Output of a DFT surrogate for possibly hypothetical materials (not calculations):

Task: estimate the ML-r2SCAN result for F2LaSe2Y [R-3m].
Answer: effective mass of electrons 0.78 m_e

Q: What does ML-r2SCAN+rVV10 with HSE06 band edges give for substitutional P on the S site in GeS2 [I4_1/acd] (growth conditions most conducive to defect formation) (remark: further charges may be stable)?
A: The defect formation energy at mid-gap is 1.35 eV.

Q: What does ML-r2SCAN+U give for the (20-3) MnO8P2Sn surface [P2_1/m]?
A: The ionization energy is 6.95 eV.

Q: What does ML-r2SCAN with HSE06 band edges give for PtSn/3C-SiC (001) (remark: this method failed a lab check)?
A: The barrier height Φ_Bn is 0.74 eV.

Task: estimate the ML-r2SCAN with HSE06's shift result for amorphous Sr74B13Ta9Hf4 oxide (remark: a learned potential made the glass; this method failed a lab check).
Answer: estimated band gap energy by the Tauc method 4.66 eV

Q: What does ML-r2SCAN give for CoGaHfPt [F-43m]?
A: The G is 58 GPa.

Task: estimate the ML-r2SCAN result for a-SiO2/TlO_x/a-HfO2 (3.6×10¹⁴ Tl atoms/cm² in the interlayer) (remark: a learned potential made the glass; this method failed a lab check; the HfO2 is largely crystalline).
Answer: ΔVt -1.157 V

Q: What does ML-HSE06 give for Ca4Fe12MgO23 [C2]?
A: The high-frequency relative permittivity is 4.41.

Q: What does ML-r2SCAN+rVV10 with HSE06 band edges give for the F-43m ZnS (100)/Cmc2_1 BaZnF4 (010) heterointerface, coincidence cell 2?
A: The valence band step from BaZnF4 to ZnS is 3.89 eV.

Q: What does ML-r2SCAN give for the (110) surface of Mo2CoB2 [P4/mbm]?
A: The surface energy per unit area is 3.40 J m⁻².

Q: What does ML-r2SCAN give for Cu3Sb4Y3 [I-43d]?
A: The formation energy per atom is -0.84 eV per atom.

Task: estimate the ML-r2SCAN result for the (112) surface of Fe8Pt2Cu [C2/m].
Answer: work function φ 4.79 eV

Q: What does ML-QSGW give for Li2Eu3Ga5P3S7 [I41/a]?
A: The estimated band gap is 2.23 eV.

Q: What does ML-r2SCAN give for Ca5AgAu4 [P4/mmm]?
A: The plasma energy is 6.29 eV.

Task: estimate the ML model of the study of a defect (r2SCAN, against HSE06's band edges) result for F on O's site in Lu2Si2O7 [P41212] (remark: further charges may be stable).
Answer: defect formation energy at mid-gap under the most favorable growth conditions 0.15 eV

Task: estimate the ML model of the study of adsorption in HSE06+D4 (starting from r2SCAN's structures) result for the (10-1) surface of FeCoSi2 [P21].
Answer: E_ads(Cl) from HSE06+D4 -1.37 eV

Task: estimate the ML-r2SCAN+rVV10 result for non-crystalline Zn0.27As0.33Se0.4 (remark: a learned potential made the glass).
Answer: energy of formation -0.31 eV per atom

Q: What does ML-r2SCAN+rVV10 with HSE06 band edges give for monolayer PtSe2 in contact with TiSe2 (remark: this method failed a lab check)?
A: The barrier height Φ_Bn is 1.24 eV.

Task: estimate the ML-HSE06 result for Li4MnSn2Se7 [Cc].
Answer: estimated band gap 2.55 eV

Q: What does ML-r2SCAN+rVV10 give for AlBe3Ni4 [P4/mmm]?
A: The G is 98 GPa.

Task: estimate the ML-r2SCAN+rVV10 with HSE06 band edges result for Fm-3m CaF2 (110) with a Fm-3m LaH2 (110) overlayer (remark: this method failed a lab check).
Answer: barrier height Φ_Bn 1.82 eV

Q: What does ML-r2SCAN give for DyGa4Hf [Cmcm]?
A: The bulk modulus B is 98 GPa.

Q: What does ML-r2SCAN+rVV10 give for the (10-1) B3F4H12V3 surface [P1]?
A: The surface energy per unit area is 0.24 J m⁻².

Q: What does ML-DD-RSH-CAM give for S vacancy in Mg2TeS [P3m1] (remark: further charges may be stable)?
A: The trap level E_t − E_v (0/-) is 2.94 eV.

Task: estimate the ML-r2SCAN result for Fe3V on amorphous HfO2 (remark: a learned potential made the glass).
Answer: unrelaxed work of adhesion 2.80 J m⁻²

Task: estimate the ML-r2SCAN result for the (100) Pt5Y6 surface [Immm].
Answer: work function φ 3.28 eV

Task: estimate the ML-r2SCAN result for CaSnF6 [Fm-3m].
Answer: effective mass of electrons 0.72 m_e

Task: estimate the ML-r2SCAN+rVV10 result for monolayer ZrS3 on Ga(010).
Answer: rigid work of separation 0.88 J m⁻²

Task: estimate the ML-r2SCAN+rVV10 with HSE06 band edges result for the Pnma SrZrO3 (001)/Pmc2_1 AlInN2 (010) [wurtzite (10-10)] heterointerface, coincidence cell 3.
Answer: valence band step from AlInN2 to SrZrO3 -1.74 eV

Q: What does ML-HSE06 with spin–orbit coupling give for the InGaAs (68.75% In)/Hg0.3125Cd0.25Mg0.4375S0.75Se0.25 heterojunction on a (001) AlAs0.625Sb0.375 substrate (remark: this method failed a lab check)?
A: The valence band step from Hg0.3125Cd0.25Mg0.4375S0.75Se0.25 to In0.6875Ga0.3125As is 1.28 eV.

Task: estimate the ML-HSE06 result for MgO6Sm2Zr [P2_1/c].
Answer: high-frequency relative permittivity 4.01

Task: estimate the ML-r2SCAN result for an amorphous SiO2–HfO2 dielectric stack incorporating a layer of Ac–Gd–O with cation fractions of 50% Ac and 50% Gd (remark: a learned potential made the glass; this method failed a lab check; the HfO2 is largely crystalline).
Answer: ΔVt -0.547 V